Predictions of a model fitted to DFT:

Within ML-r2SCAN, against HSE06's band edges, Cr on B's site in BN [F-43m] is found to have a trap depth of the deepest defect level, relative to the nearest band edge of 2.38 eV.